Neural-network predictions for real and hypothetical materials (not first-principles results)

ML-r2SCAN+U run on MnRhO4 (#65) finished: vibrational contribution to the free energy at 600 K = -12 meV per atom
ML-r2SCAN run on AlTiCo (#129) finished: E_coh = 4.7 eV/atom
ML-r2SCAN+rVV10 with HSE06 band edges run on Fm-3m KCl(100) on R-3c AlF3(10-14), fit 3 finished: conduction band step from AlF3 to KCl = 0.1 eV
ML-r2SCAN+U run on Sr2NbVO6 (I4/m) finished: vibrational contribution to the free energy at 1000 K = -242 meV per atom
ML-r2SCAN run on Cd2SeO (#44) finished: energy separation to the next conduction band = 3.3 eV
ML-r2SCAN run on Na2Ni3Mg3Se6 (P3) finished: E_coh = 3.5 eV/atom
ML-r2SCAN+U run on Cr2Ni3Ru3I18F10 (P2) finished: zone-center wavenumber νLO of the highest longitudinal mode = 479 cm⁻¹
ML-r2SCAN+U run on MnNiTa2O8 (Cmmm) finished: estimated band-gap deformation potential dE_g/d ln V = -3.9 eV
ML-r2SCAN run on Sr4Cu9GeBiB (#15) finished: position of the lowest plasmon resonance = 11 eV
ML-r2SCAN+U+rVV10 run on Eu(AsH3)4IBr2 (C2/m) finished: net magnetic moment μ = 0.31 μB per atom
ML-r2SCAN+U run on Mn2Au2O5 (#5) finished: ρ_calc = 8.4 g/cm3
ML-r2SCAN+rVV10 run on Ba8Sr7Si8AgAu8 (P-62m) finished: bulk modulus (K) = 40 GPa
ML-r2SCAN run on Zr2Ni3RuIn2 (#99) finished: Debye temperature (ΘD) = 345 K
ML-r2SCAN+U run on Mg3Be2O7 (#43) finished: electron density-of-states effective mass = 3 mₑ
ML-r2SCAN run on Hf4Pd3Ga (#139) finished: reflectance trough wavelength = 418 nm
ML-r2SCAN run on MgPd2In3 (#115) finished: intensity reflection coefficient at 633 nm = 70 %